rhombohedral Ba2Sr4Al3Cu6 [R-3, #148]
functional: ML-r²SCAN
mean linear thermal expansion at 300 K: 17 ppm/K

cubic In16WAs15 [I-43m, #217]
functional: ML-r²SCAN+rVV10, quasi-harmonic to first order
mean linear thermal expansion at 300 K by r2SCAN: 5 10⁻⁶/K

trigonal Ge3TiO8 [P3_221, #154]
functional: ML-r²SCAN
mean linear thermal expansion at 300 K: 9 ppm/K

orthorhombic LaHf4Ta8 [Fdd2, #43]
functional: ML-r²SCAN, quasi-harmonic to first order
mean linear thermal expansion at 300 K by r2SCAN: 6 10⁻⁶/K

hexagonal NdSb [P6_3/mmc, #194]
functional: ML-r²SCAN+rVV10, quasi-harmonic to first order
mean linear thermal expansion at 300 K by r2SCAN: 10 10⁻⁶/K

cubic Lu2Hf2O7 [Fd-3m, #227]
functional: ML-r²SCAN
mean linear thermal expansion at 300 K: 11 ppm/K

hexagonal ZrCo6Si6 [P6/mmm, #191]
functional: ML-r²SCAN, quasi-harmonic to first order
mean linear thermal expansion at 300 K by r2SCAN: 8 10⁻⁶/K

monoclinic Na5Li(C2O4)3 [Pm, #6]
functional: ML-r²SCAN
mean linear thermal expansion at 300 K: 26 ppm/K

orthorhombic InNiGa2 [Cmcm, #63]
functional: ML-r²SCAN
mean linear thermal expansion at 300 K: 17 ppm/K

tetragonal InSnO2 [I4/mcm, #140]
functional: ML-r²SCAN, quasi-harmonic to first order
mean linear thermal expansion at 300 K by r2SCAN: 15 10⁻⁶/K

monoclinic Li6Yb(BO3)3 [P2_1/c, #14]
functional: ML-r²SCAN
mean linear thermal expansion at 300 K: 12 ppm/K

triclinic CaGe2B2O8 [P-1, #2]
functional: ML-r²SCAN
mean linear thermal expansion at 300 K: 7 ppm/K